Properties predicted by machine learning for materials that may not exist (not simulated directly):

[an ML model of a dielectric-dependent hybrid + spin-orbit coupling] KNbO3–KNb0.25Sb0.75O3 heterointerface on a (001) LaScO3 substrate (remark: this method failed a lab check): valence-band edge of KNbO3 above that of KNb0.25Sb0.75O3 = 0.4 eV
[ML-r²SCAN] CN7Zr32 (Cmmm): plasma frequency ωp = 2.0 eV
[ML-r²SCAN+rVV10] a-Ge28Te18Se54 (remark: a learned potential made the glass): modulus of elasticity = 16 GPa
[ML-HSE] AgSb2AsS4 (Fddd), Mo on As's site (remark: further charges may be stable): acceptor level (0/−1) above Ev = 0.9 eV
[ML-r²SCAN] fcc aluminum, dilute solid solution of nickel: impurity solution energy relative to its pure element = -0.9 eV
[ML-HSE] Bi2RuO5 (C2/c): high-frequency dielectric constant ε∞ = 7.7
[ML-r²SCAN] BBaSnTe4Y (P2/m): shear modulus G = 16 GPa
[ML-r²SCAN] Pd12Ta3Ti (110) surface (Im-3m): specific surface energy = 1.7 J/m^2
[ML-r²SCAN] solid solution of iron in copper at a temperature of 600 K: GB segregation free energy = -0.1 eV
[an ML model of a dielectric-dependent hybrid + spin-orbit coupling] AgTa0.25Nb0.75O3–Sr0.5Pb0.5Zr0.75Ti0.25O3 heterointerface on a (001) Sr0.5Pb0.5SnO3 substrate (remark: this method failed a lab check): valence-band edge of AgTa0.25Nb0.75O3 above that of Sr0.5Pb0.5Zr0.75Ti0.25O3 = -0.2 eV
[ML-HSE06 + spin-orbit coupling] GaAs0.3125P0.6875–GaAs0.4375P0.5625 heterointerface on a (001) GaAs substrate (remark: this method failed a lab check): valence-band edge of GaAs0.3125P0.6875 above that of GaAs0.4375P0.5625 = 0.0 eV
[ML-r²SCAN] a-SiO2/a-HfO2 (oxide layer: 50% Nb + 50% Na) (remark: a learned potential made the glass; this method failed a lab check; the HfO2 is largely crystalline): shift in threshold voltage = -1.02 V
[ML-r²SCAN+U] FMnO4P (P-1): predicted E_gap = 0.9 eV
[ML-r²SCAN] In2IrMn3 (C2/m): plasma frequency ωp = 2.4 eV
[ML-r²SCAN+rVV10 with HSE06 band edges] Pnma Mg2SiO4(010) on R-3m Bi2Te2S(0001): valence-band edge of Mg2SiO4 above that of Bi2Te2S = -2.3 eV
[ML-HSE06 + spin-orbit coupling] In0.4375Al0.4375Ga0.125Sb–In0.1875Al0.8125Sb heterointerface on a (001) GaSb substrate (remark: this method failed a lab check): valence-band edge of In0.4375Al0.4375Ga0.125Sb above that of In0.1875Al0.8125Sb = 0.2 eV
[ML-HSE] Cd4Cu3IrS12Sc4 (21-34) surface (R3m), from the bulk band edges: ionization potential (IP) = 5.3 eV
[an ML model of a dielectric-dependent hybrid + spin-orbit coupling] KTaO3–BaSnO3 heterointerface on a (001) GdScO3 substrate (remark: this method failed a lab check): valence-band edge of KTaO3 above that of BaSnO3 = 0.3 eV
[ML-r²SCAN+rVV10] Cu3Au(111) on Ca-ended CaZrO3(010) (orthorhombic perovskite structure) (remark: this method failed a lab check): separation work = 1.0 J/m^2
[ML-r²SCAN] Ga4Mn3V (001) surface (Imm2): DFT-r2SCAN adsorption energy of atomic nitrogen = -0.5 eV
[ML-r²SCAN+rVV10] a-Si0.68B0.32O0.92N0.613 (remark: a learned potential made the glass): modulus of elasticity = 108 GPa
[ML-r²SCAN with HSE06 band edges] titanium dioxide (P4/nmm), C-on-O substitution, in the growth regime where the defect forms most readily (remark: further charges may be stable): defect formation energy at mid-gap = 2.1 eV
[ML-r²SCAN+rVV10] trigonal ZrTe2(0001) with a cubic YPt3(110) overlayer (remark: this method failed a lab check): ideal work of separation (W_sep) = 1.6 J/m^2
[ML-r²SCAN with HSE06 band edges] BaLa2S5Zn (I4/mcm), Co-on-Zn substitution, in the growth regime where the defect forms most readily (remark: further charges may be stable): defect formation energy at mid-gap = 0.0 eV
[ML-r²SCAN] amorphous Si79Y21 oxide (remark: a learned potential made the glass): predicted E_gap (incl. tail states) = 4.8 eV
[ML-r²SCAN+rVV10] amorphous Ge47B13Te35Se5 (remark: a learned potential made the glass): energy of formation = 0.1 eV per atom
[ML-r²SCAN] Sm3ScO6 (R-3): high-frequency dielectric constant ε∞ = 3.9
[ML-r²SCAN and HSE06] Ag2F8HfSr (Pmmm): static dielectric constant κ = 10
[ML-r²SCAN] Fe58Zr42 amorphous alloy (remark: a learned potential made the glass): ρ = 7.1 g/cc
[ML-r²SCAN+rVV10] PtTe contact to 1L-ZrSe2: rigid work of separation = 0.3 J/m^2
[an ML model of the study of adsorption in HSE06 (starting from r²SCAN's structures)] copper monotelluride (0001) surface (P-3m1): hydrogen adsorption energy calculated with the HSE06 hybrid functional = 0.3 eV
[ML-HSE06 + spin-orbit coupling] Ge0.875Sn0.125–GaAs0.4375Sb0.5625 heterointerface on a (001) InP substrate (remark: this method failed a lab check): valence-band edge of Ge0.875Sn0.125 above that of GaAs0.4375Sb0.5625 = 0.2 eV